Machine-learning estimates for real and hypothetical materials.

With ML-r²SCAN, we obtain for ErFe9Si3Ni2 (space group P4/n, No. 85) a ρ(300 K) of 39.3 micro-ohm cm.